Surrogate-model predictions

## P-3m1 Ti2O(01-11) on P63/mmc Ti(10-11)
ML-predicted r²SCAN+rVV10 results
ideal work of separation: 4.31 J m-2

## R-3m As(0001) on P-6m2 WN(10-10)
ML-predicted r²SCAN+rVV10 results
ideal work of separation: 0.51 J m-2

## Mo2N(101) on a ThS2(100) substrate
ML-predicted r²SCAN+rVV10 results
remark: this method failed a lab check: work of separation
ideal work of separation: 2.57 J m-2

## I-43d Y2C3(110) on Im-3m Nb(110)
ML-predicted r²SCAN+rVV10 results
ideal work of separation: 2.6 J m-2

## IrGe(001) on an In(101) substrate
ML-predicted r²SCAN+rVV10 results
ideal work of separation: 1.87 J m-2

## CaZrO3(100) on a Bi2GeO5(100) substrate
ML-predicted r²SCAN+rVV10 results
ideal work of separation: 2 J m-2

## HfSiO4(100) covered by Ce(111)
ML-predicted r²SCAN+rVV10 results
remark: this method failed a lab check: a work of adhesion's change between two substrates
ideal work of separation: 1.54 J m-2

## Pd7Se4(110) on a LiRhO2(0001) substrate
ML-predicted r²SCAN+rVV10 results
remark: this method failed a lab check: work of separation
ideal work of separation: 0.91 J m-2

## VIr3(110) on an AlSb(110) substrate
ML-predicted r²SCAN+rVV10 results
remark: this method failed a lab check: work of separation
ideal work of separation: 3.2 J m-2

## TiGa3(112) on a Re(0001) substrate
ML-predicted r²SCAN+rVV10 results
ideal work of separation: 3.96 J m-2

## NbB2(0001) on a WO3(001) substrate
ML-predicted r²SCAN+rVV10 results
remark: this method failed a lab check: work of separation
ideal work of separation: 2.4 J m-2

## tetragonal PbTiO3(100) on a Bi4Te3(10-11) substrate
ML-predicted r²SCAN+rVV10 results
ideal work of separation: 0.31 J m-2

## Au(110) on a BaSnO3(110) substrate
ML-predicted r²SCAN+rVV10 results
remark: this method failed a lab check: work of separation
ideal work of separation: 1.24 J m-2

## Pt3Ge(101) on an InSb(111)A substrate
ML-predicted r²SCAN+rVV10 results
remark: this method failed a lab check: work of separation
ideal work of separation: 1.74 J m-2

## Hf5Si3(0001) on a SrF2(111) substrate
ML-predicted r²SCAN+rVV10 results
remark: this method failed a lab check: work of separation
ideal work of separation: 1.02 J m-2

## ScAl3(111) on a Sr2Nb5O9(001) substrate
ML-predicted r²SCAN+rVV10 results
ideal work of separation: 1.38 J m-2

## cubic C(110) on an AgGaTe2(110) substrate
ML-predicted r²SCAN+rVV10 results
ideal work of separation: 1.68 J m-2

## LaInO3(001) covered by Pd(001)
ML-predicted r²SCAN+rVV10 results
remark: this method failed a lab check: a work of adhesion's change between two substrates
ideal work of separation: 1.68 J m-2

## Pm-3m Pd3Sn(100) on Fm-3m Rh(110)
ML-predicted r²SCAN+rVV10 results
ideal work of separation: 3.75 J m-2

## Te(10-10) on a Ca2Nb2O7(110) substrate
ML-predicted r²SCAN+rVV10 results
ideal work of separation: 0.25 J m-2

## Ag(110) on a cubic NbN(100) substrate
ML-predicted r²SCAN+rVV10 results
ideal work of separation: 1.44 J m-2

## Sn(110) on an YN(100) substrate
ML-predicted r²SCAN+rVV10 results
remark: this method failed a lab check: work of separation
ideal work of separation: 0.83 J m-2

## Im-3m Fe(110) on Fm-3m Ag(100)
ML-predicted r²SCAN+rVV10 results
ideal work of separation: 2.83 J m-2

## I-42m V3S(110) on Fm-3m Mg2Si(111)
ML-predicted r²SCAN+rVV10 results
remark: this method failed a lab check: work of separation
ideal work of separation: 1.49 J m-2